Approximate values: calculated results with some random noise added.

The short answer is that the approximate r2SCAN meta-GGA migration barrier height along [0 0 1] for vanadium migration by the interstitial mechanism in SnO2 (P42/mnm, rutile, charge +3, unpaired electrons: 2) is about 1.24 eV.
Here the E<sub>c</sub> − E<sub>F</sub> at the interface for Ag(001) in contact with rock salt-structured SrO(001) is given by approximate r2SCAN+rVV10 with HSE06 band edges as about 1.95 eV.
The approximate HSE06 hybrid DFT prediction for the complex binding energy (neutral pair from neutral constituents, energy cost of separating the pair) of a pair made of an As-on-Si substitution and a H interstitial defect in zinc-blende Si<sub>0.5</sub>Ge<sub>0.5</sub> (compositionally ordered alloy) (remark: As_Si–H_i(0) can rearrange into a lower defect; As_Si–H_i can rearrange into a lower defect) is 1.20 eV.
The highest saddle-point energy for solute jumps that approximate HSE06 hybrid DFT assigns to vacancy-assisted diffusion of substitutional C on Ge sites in diamond-cubic Ge (Fd-3m, charge state -2) is 2.35 eV.
The approximate r2SCAN (Ansatz, on a learned potential's structure, mesh ang: 32) prediction for the GB segregation energy E<sub>seg</sub> per defect of a Σ = 9 (221) grain boundary in Rh with solute C in interstitial void 1 is about -0.1 eV.
For Ga migration by the vacancy mechanism in BeO (P63mc, wurtzite, on Be's site, paired with a vacancy of Be, charge -1), the approximate HSE06 hybrid DFT E<sub>mig</sub> within the (0 0 1) plane is about 1.8 eV.
Using approximate HSE06 with spin–orbit coupling, we find that the valence band offset E<sub>v</sub>(Hg<sub>0.3125</sub>Zn<sub>0.6875</sub>Se<sub>0.6875</sub>Te<sub>0.3125</sub>) − E<sub>v</sub>(Hg<sub>0.1875</sub>Zn<sub>0.75</sub>Cd<sub>0.0625</sub>Te) for Hg0.3125Zn0.6875Se0.6875Te0.3125/Hg0.1875Zn0.75Cd0.0625Te on CdSe0.875Te0.125(001) is about -0.23 eV.
Within the approximate HSE06 hybrid DFT approximation, the (2+/1+) defect level above the top of the valence band for a pair made of the Hf vacancy and a H interstitial defect in ordered Hf<sub>0.5</sub>Zr<sub>0.5</sub>O<sub>2</sub> (Pc, compositionally ordered alloy) (remark: the host may rearrange around v_Hf–H_i(+2); a lower state of v_Hf–H_i(+2) may be missing; the host may rearrange around v_Hf–H_i(+1)) takes the value 0.47 eV.
What does approximate r2SCAN meta-GGA give for the 3D migration barrier of interstitial Cr diffusion in fluorite-type CaF<sub>2</sub> (Fm-3m, charge state +3, unpaired electrons: 3)? about 1.99 eV.
For a pair made of a F-on-S substitution and a Ti-on-Mo substitution in 2H-MoS<sub>2</sub>, approximate HSE06 hybrid DFT gives the complex binding energy (neutral pair from neutral constituents, energy cost of separating the pair) as about 1.37 eV.
Approximate r2SCAN meta-GGA free energy of solute segregation to grain boundaries for Mn-doped Cu at 900 K: 0.0 eV.
Turning to Be in place of Ge at the interface of GaAs on Ge(110) (1.46×10¹⁴ per cm²), the approximate r2SCAN meta-GGA substitutional impurity energy in the first atomic plane of germanium, referenced to the principal interfacial site amounts to about 0.00 eV.
With exchange and correlation described by approximate r2SCAN+rVV10 with HSE06 band edges, the E<sub>c</sub> − E<sub>F</sub> at the interface for Co(0001) in contact with ZrO<sub>2</sub>(−111) (baddeleyite type) is about 1.85 eV.
For the complex binding energy (neutral pair from neutral constituents, energy cost of separating the pair) of a pair made of the O vacancy and a H interstitial defect in Cu<sub>2</sub>O (Pn-3m), approximate HSE06 hybrid DFT yields about 0.81 eV.
When substitutional Tl on Ge or Si sites at the Si<sub>0.75</sub>Ge<sub>0.25</sub>/Si(110) interface (1.19 x 10^14 cm^-2) (remark: the alloy is an ordered stand-in) is treated with approximate r2SCAN meta-GGA, the E(impurity in Si<sub>0.75</sub>Ge<sub>0.25</sub>) − E(impurity in Si) is -0.10 eV.
